# Neural-network predictions for materials that may not exist

## orthorhombic Y$_{3}$Ca$_{3}$PdCuGa [Amm2, no. 38]
ML-r2SCAN meta-GGA results
single-crystal elastic constant C44: 18.6 GPa

## SrCu3Zn2 [P6/mmm]
ML-r2SCAN meta-GGA results
single-crystal elastic constant C44: 37.4 GPa

## rhombohedral Sr$_{2}$NBr [R$\bar{3}$m, no. 166]
ML-r2SCAN meta-GGA results
single-crystal elastic constant C44: 31.7 GPa

## hexagonal YbTiGaAs (ytterbium titanium gallium arsenide) [P6$_{3}$mc, no. 186]
ML-r2SCAN meta-GGA results
single-crystal elastic constant C44: 59.9 GPa